Estimates, from a fitted model

# ML-estimated optical refractive index; ML-estimated atomic volume Ω [Å³]; ML-estimated highest zone-centre phonon frequency [cm⁻¹]; ML-estimated bandgap [electron volts]; ML-estimated total thermal conductivity [W/(m K)]
Al5 Ge4 O20 Sr2 V1, 1.68 13.6 1019 4.06 2.30
strontium mercury bromide Sr2Hg3Br10, 1.92 33 206 3.42 0.403
Fe1 Nb1 O6 Sr2, 2.26 12.5 809 2.12 3.41
Gd1 I1 O4 Yb2, 2.08 17.0 592 3.14 2.95
Ga1 Ge2 K1 O6, 1.72 13.2 929 4.88 3.91
rubidium iron selenide Rb3FeSe3, 2.08 34 259 1.52 0.86
Cl3 Cu1 I9 Rb4 Y2, 1.90 39 223 2.89 0.439
Hg0.7Zn0.3Te, 3.27 32 176 0.28 1.03